Neural-network predictions for real and hypothetical materials.

Zr10VB3C3 [Cmcm] was studied in ML-r²SCAN, where its spin polarization P of the electric current equals 3 %.

Ca2DyTaO6 [Fm-3m] was studied in ML-r²SCAN, where its binding energy of the electron polaron equals 212 meV.

Within ML-r²SCAN, ScMnSbO6 [P312] is found to have a largest atom-resolved magnetic moment of 2.54 μB.

Na3CaCd2F9 [P-3m1] was studied in ML-r²SCAN+SOC, where its spin splitting of the valence band equals 0.00 meV.

Within ML-r²SCAN, Pr2IrPtO8 [P-1] (at 300 K) is found to have a heat capacity at constant volume (C_v) of 2.39 MJ/(m³ K).

La2OSeF2 [P63/m] was studied in ML-r²SCAN+SOC, where its spin splitting Δ_CB equals 0.0 meV.

Within ML-r²SCAN+U, LuNpO4 [R-3m] is found to have a separation of the two highest valence bands in the VBM spin channel of 0.428 eV.

CuAu(101)/rock salt-type NbC(001) was studied in ML-r²SCAN+rVV10 (remark: this method failed a lab check), where its contact angle θ equals 63 deg.